About these data: all values are estimated by a machine-learned model of the named method and are neither calculated nor measured. Some random noise has been added.

As for Sn(100)/MoB2(10-14) (rhombohedral MoB2 structure) with an amount of N equivalent to 1.30 ML between film and substrate (remark: this method has passed no lab check, and failed one on pairs that react), the relaxed work of separation (impurity left on the energetically preferred surface) with surrogate r2SCAN+rVV10 comes out at 1.3 J/m2.
For NiAl(110) in contact with Si-ended Ti3SiC2(0001) (312 MAX structure) across an interface containing O at 3/4 monolayer coverage (remark: not checked against measurements), surrogate r2SCAN gives the relaxed interfacial work of separation as 0.9 J/m².
Method: surrogate r2SCAN+rVV10; property: interfacial work of separation; structure: rock salt-type VC(110) covered first with an amount of B equivalent to 1/3 ML and then with RuAl(110) (remark: this method has passed no lab check, and failed one on pairs that react); value: 3.6 J/m².
For reference, the surrogate r2SCAN+rVV10 work of separation (relaxed separated slabs minus the joined interface, per unit area, with the impurity on its preferred side) for rock salt-type TaC(001) coated with Au(001), with 7.6 atoms of Ti per square nanometre at the boundary (remark: this method has passed no lab check, and failed one on pairs that react) is 3.3 J/m2.
In the surrogate r2SCAN+rVV10 description of Ag(001) on tugarinovite-type WO2(111) with H impurities at 4.6e14 cm⁻² between them (remark: this method has passed no lab check, and failed one on pairs that react), the relaxed work of separation (cost per unit area of detaching the film, with the impurity on the more favourable face) is 0.87 J/m2.
The surrogate r2SCAN+rVV10 data give the separation energy per unit area (after relaxation, impurity kept on the side that minimizes the energy) for the CuAu(101)/Ru-ended caesium chloride-type RuSi(111) boundary decorated with an amount of B equivalent to 0.19 ML (remark: this method has passed no lab check, and failed one on pairs that react) as 2.68 J/m².
